Predictions of a model fitted to DFT for possibly hypothetical materials (not simulated directly)

We ran ML-r2SCAN with HSE06 band edges on V2AlC on AlGaAs2(110) (remark: this method failed a lab check) and found that its electron barrier is 0.62 eV. When amorphous silicon-selenium (4 at.% Si and 96 at.% Se) is calculated with ML-r2SCAN+rVV10 (remark: a learned potential made the glass), the formation energy is 0.04 eV/atom. We ran an ML model of a dielectric-dependent hybrid+SOC on the junction between Ba0.5Pb0.5Ti0.75Ge0.25O3 and silver antimonate (substrate: KNbO3(001)) (remark: this method failed a lab check) and found that its hole barrier from the first layer into the second is 0.13 eV. We ran ML-r2SCAN meta-GGA on the (111) surface of Nb2Rh6B in Fm-3m and found that its work function is 5.10 eV. We ran ML-r2SCAN+rVV10 with HSE06 band edges on the ML α-In2Se3 (tetrahedral indium down)/1T-TaS2 interface (remark: this method failed a lab check) and found that its electron barrier is 1.10 eV. When amorphous Hf27B12.7O35N25.3 is calculated with ML-r2SCAN+rVV10 (remark: a learned potential made the glass), the Young's modulus is 143 GPa. We ran ML-r2SCAN+rVV10 on a (10-1)-oriented Ga2HgSe3 surface in P21/m, monoclinic and found that its surface energy is 0.19 J/m². When Ca3Zn8 in P-31m is calculated with ML-r2SCAN meta-GGA, the shear modulus is 23.1 GPa. We ran ML-r2SCAN meta-GGA on a (103)-oriented Au16Ag8Ga12Y2La surface in P42/mmc, tetragonal and found that its work function is 4.27 eV. We ran ML-r2SCAN+rVV10 with HSE06 band edges on the ML h-BN/cobalt (0001) interface (remark: this method failed a lab check) and found that its electron barrier is 2.11 eV. When amorphous Mg18.6Si16.2Al5.7O59.5 is calculated with ML-r2SCAN meta-GGA (remark: a learned potential made the glass), the static dielectric constant is 7.35. We ran ML-HSE06 hybrid DFT on Cu on Al's site in Sr3Al2N4 in Pnma (remark: further charges may be stable) and found that its transition level above valence band (0/-1) is 1.09 eV. We ran ML-r2SCAN meta-GGA on Ag3Bi2SnSe6 in P2 and found that its formation energy is -0.28 eV per atom. We ran ML-r2SCAN+D3 on amorphous arsenic-antimony-tellurium (23 at.% As, 25 at.% Sb and 52 at.% Te) (remark: a learned potential made the glass) and found that its predicted gap without tail states is 0.97 eV. When the junction between In0.8125Ga0.1875As0.4375P0.5625 and GaP0.75As0.25 (substrate: InP(001)) is calculated with ML-HSE06+SOC (remark: this method failed a lab check), the electron barrier from the first layer into the second is 0.26 eV. We ran ML-r2SCAN with HSE06 band edges on a lutetium monosilicide/germanium (111) Schottky junction (remark: this method failed a lab check) and found that its electron barrier is 0.43 eV.